Compound & Method & Remark & Average coordination number \\
\hline
amorphous C63Si21N9H7 (2.781 g/cc) & ML-r2SCAN+rVV10 & a learned potential made the glass; the potential biases the coordination & 3.5 \\